Predictions of a model fitted to DFT for materials that may not exist (not calculations):

ML-HSE06 predicts that a (112)-oriented surface of Ba2Ta2O7 [Cmcm] (from the bulk band edges) has an E_vac − E_CBM of 2.02 eV.
ML-HSE06 gives a (110)-oriented surface of BiIn2S4 [P4/nnc] (from the bulk band edges) an E_vac − E_CBM of 3.09 eV.
ML-r2SCAN predicts that a (110)-oriented surface of MgTaBeNO3 [I-42d] (from the bulk band edges) has an E_vac − E_CBM of 3.00 eV.
ML-HSE06 predicts that a (001)-oriented surface of Zn4NiS5 [C2] (from the bulk band edges) has an E_vac − E_CBM of 4.00 eV.